TiTaO4 (space group P2/m) / ML-r²SCAN+rVV10 / formation energy from the elements -3.2 eV per atom
La2CrGe2B8Ru2 (space group P-3m1) / ML-r²SCAN / formation energy from the elements -0.5 eV per atom
Mg-Cu compound Mg2Cu3 (space group Imm2) / ML-r²SCAN / formation energy from the elements 0.0 eV per atom
MnThBr6 (space group P-31m) / ML-r²SCAN+U+rVV10 / formation energy from the elements -1.6 eV per atom
GeRhPtSc (space group P4mm) / ML-r²SCAN / formation energy from the elements -0.9 eV per atom
BaCuTe (barium copper telluride) (space group P-6m2) / ML-r²SCAN+rVV10 / formation energy from the elements -1.0 eV per atom
CsCr3Se5 (cesium chromium selenide) (space group C2/m) / ML-r²SCAN / formation energy from the elements -1.0 eV per atom
B3TlO (space group Cmcm) / ML-r²SCAN / formation energy from the elements -0.6 eV per atom
Ba2V3O9 (space group Cc) / ML-r²SCAN+U / formation energy from the elements -2.9 eV per atom
Cs2TlGaAg4Rh4 (space group F-43m) / ML-r²SCAN / formation energy from the elements 0.1 eV per atom
SrCaB2O5 (space group C2/c) / ML-r²SCANh / formation energy from the elements -3.1 eV per atom
Co4AlSe8 (cobalt aluminum selenide) (space group F-43m) / ML-r²SCAN / formation energy from the elements -0.4 eV per atom